Approximate values from a learned model for materials that may not exist (not calculations)

[ML-r²SCAN] Li3OBr (Pm-3m), (100) surface plane: surface energy = 0.46 J/m²
[ML-r2SCAN+rVV10] K2Li2PaSe4 (C2/m): predicted band gap = 0.91 eV